Surrogate-model predictions

The Ni-F pair (Ni_C–F_i) in 4H-carborundum was studied in ML-predicted hybrid DFT (HSE06) (remark: shallow levels aren't counted), where its transition level ε(+2/+1) measured from the VBM equals 0.44 eV.
Within ML-predicted hybrid DFT (HSE06), the K-N pair (K_i–N_i) in ferroelectric orthorhombic hafnium dioxide (remark: shallow levels aren't counted) is found to have a transition level ε(0/-2) measured from the VBM of 5.69 eV.
Within ML-hybrid DFT (HSE06), the F-Na pair (F_O–Na_i) in alpha-quartz silicon dioxide (space group #154) (remark: shallow levels aren't counted) is found to have a transition level ε(+2/0) measured from the VBM of 3.79 eV.
The Cl-I pair (ClO–IO) in alpha-aluminium oxide was studied in ML-hybrid DFT (HSE06) (remark: shallow levels aren't counted), where its transition level ε(0/-2) measured from the VBM equals 7.99 eV.